Surrogate-model predictions

With ML-predicted HSE06, we obtain for Ag on Zr's site next to Be on Si's site in ZrSiO4 in I41/amd (remark: shallow levels aren't counted) a donor level (+1/0) above E_v of 0.42 eV.

Calculations on a pair made of a vanadium atom occupying a Ge lattice site and a Si monovacancy in zinc-blende Si0.5Ge0.5 (an ordered alloy) with ML-predicted HSE06 (remark: shallow levels aren't counted) yield an acceptor level (0/-1) above E_v of 0.44 eV.

With ML-estimated HSE06, we obtain for a pair made of a Ge atom occupying a Zn lattice site and a Ga monovacancy in InGaZnO4 in P2/m, monoclinic (an ordered alloy) an E_b (positive if bound) for E_F = E_v + E_g/2 of 1.8 eV.

Calculations on a pair made of a B atom occupying a Si lattice site and a F atom occupying a N lattice site in sinoite (Si2N2O) with surrogate HSE06 yield an E_b (positive if bound) for neutral pair from neutral constituents of 3.92 eV.

With ML-estimated HSE06, we obtain for diffusion of interstitial Cr in β-Ga2O3 in C2/m, monoclinic (+2 charge state) a migration barrier of 0.74 eV.

With surrogate HSE06, we obtain for diffusion of Al-site Fe via Al vacancies in corundum Al2O3 in R-3c, rhombohedral (-1 charge state) a migration barrier of 2.77 eV.

Calculations on Sn on Si's site next to interstitial vanadium (V, which isn't a vacancy) in diamond cubic Si in Fd-3m with estimated HSE06 (remark: shallow levels aren't counted) yield a donor level (+1/0) below E_c of 0.12 eV.

With surrogate HSE06, we obtain for Al on C's site next to interstitial K in 4H-SiC in P63mc (remark: shallow levels aren't counted) a double donor level (+2/+1) above E_v of 0.44 eV.

With surrogate HSE06, we obtain for Si on C's site next to interstitial Ni in C in Fd-3m an E_b (positive if bound) for Si_C⁰ + Ni_i⁺¹ -> (Si_C-Ni_i)⁺¹ of 0.16 eV.

With ML-predicted r2SCAN, we obtain for Ba migration by the interstitial mechanism in GaP in F-43m (zinc-blende, charge +2) a migration barrier of 1.48 eV.

With ML-estimated HSE06, we obtain for a pair made of a Lu atom occupying a Si lattice site and an O interstitial in α-quartz SiO2 in P3_221, trigonal an E_b (positive if bound) for Lu_Si⁰ + O_i⁺¹ -> (Lu_Si-O_i)⁺¹ of 1.99 eV.

Calculations on diffusion of O-site I via O vacancies in zircon-type HfSiO4 in I4_1/amd, tetragonal (+3 charge state) with estimated HSE06 yield a migration barrier of 3.39 eV.

With ML-HSE06, we obtain for a pair made of a Na atom occupying a Hf lattice site and an O interstitial in monoclinic HfO2 an E_b (positive if bound) for Na_Hf⁻¹ + O_i⁺¹ -> (Na_Hf-O_i)⁰ of 1.81 eV.

With ML-HSE06, we obtain for a pair made of a Mn atom occupying a Sn lattice site and a Re atom occupying a Sn lattice site in alpha-SnO an E_b (positive if bound) for p-type limit, E_F = E_v of 0.27 eV.

With ML-HSE06, we obtain for a pair made of an Ag atom occupying a Ti lattice site and a Mg atom occupying a Ti lattice site in rutile TiO2 (remark: shallow levels aren't counted) a double acceptor level (-1/-2) below E_c of 2.79 eV.

With estimated HSE06, we obtain for Be migration by the interstitial mechanism in AlAs in F-43m (zinc-blende, charge 0) a migration barrier of 0.67 eV.

With ML-estimated HSE06, we obtain for a pair made of an O monovacancy and interstitial Ni in cubic Sc2O3 in Ia-3, cubic an E_b (positive if bound) for V_O⁺² + Ni_i⁺¹ -> (V_O-Ni_i)⁺³ of -0.16 eV.

With surrogate r2SCAN, we obtain for diffusion of interstitial Ga in rhombohedral LiTaO3 in R3c, rhombohedral (+1 charge state) a migration barrier of 1.05 eV.

Calculations on Al on Zr's site next to Zn on Zr's site in monoclinic ZrO2 in P21/c with ML-estimated HSE06 (remark: shallow levels aren't counted) yield a donor level (+1/0) above E_v of 0.55 eV.

Calculations on Si migration by the vacancy mechanism in Ge in Fd-3m (diamond-cubic, on Ge's site, paired with a vacancy of Ge, charge 0) with estimated r2SCAN yield a migration barrier of 0.95 eV.

Calculations on Zn on In's site next to interstitial Ni in zinc-blende InP in F-43m with ML-estimated HSE06 yield an E_b (positive if bound) for Zn_In⁻¹ + Ni_i⁺¹ -> (Zn_In-Ni_i)⁰ of 0.61 eV.

With ML-estimated HSE06, we obtain for As on O's site next to I on O's site in hexagonal La2O3 in P-3m1 an E_b (positive if bound) for As_O⁻¹ + I_O⁺¹ -> (As_O-I_O)⁰ of 0.67 eV.

Calculations on a pair made of a C atom occupying a Te lattice site and a Hf atom occupying a Zn lattice site in ZnTe in F-43m, cubic with surrogate HSE06 yield an E_b (positive if bound) for n-type limit, E_F = E_c of 0.53 eV.

Calculations on Co migration by the interstitial mechanism in BN in P63/mmc (hexagonal, charge +2) with ML-r2SCAN yield a migration barrier of 0.37 eV.

With estimated HSE06, we obtain for a pair made of a La atom occupying a Ga lattice site and a Mn atom occupying a Ga lattice site in wurtzite GaN in P6_3mc, hexagonal an E_b (positive if bound) for La_Ga⁰ + Mn_Ga⁺² -> (La_Ga-Mn_Ga)⁺² of 0.36 eV.

Calculations on a pair made of an Al atom occupying a Mg lattice site and a Re atom occupying a Mg lattice site in periclase (MgO) with ML-estimated HSE06 yield an E_b (positive if bound) for p-type limit, E_F = E_v of -1.03 eV.

With ML-predicted HSE06, we obtain for a pair made of a C atom occupying a Ga lattice site and a Cl atom occupying an As lattice site in zinc-blende GaAs (remark: shallow levels aren't counted) a triple donor level (+3/+2) above E_v of 0.24 eV.

With ML-estimated HSE06, we obtain for a pair made of a Sn atom occupying an Al lattice site and a Ti atom occupying an Al lattice site in wurtzite AlN an E_b (positive if bound) for neutral pair from neutral constituents of 0.66 eV.

With ML-HSE06, we obtain for a pair made of a Nb atom occupying a Zn lattice site and a Zn monovacancy in wurtzite ZnO in P6_3mc, hexagonal an E_b (positive if bound) for E_F = E_v + E_g/2 of 3.26 eV.

Calculations on diffusion of interstitial Cl in bulk 2H-MoS2 in P6_3/mmc, hexagonal (+1 charge state) with ML-estimated r2SCAN yield a migration barrier of 0.75 eV.

With surrogate HSE06, we obtain for C migration by the interstitial mechanism in BAs in F-43m (zinc-blende, charge +2) a migration barrier of 1.28 eV.

With surrogate HSE06, we obtain for a pair made of a Ca atom occupying an In lattice site and a Nb atom occupying an In lattice site in c-In2O3 an E_b (positive if bound) for E_F = E_v + E_g/2 of 1.01 eV.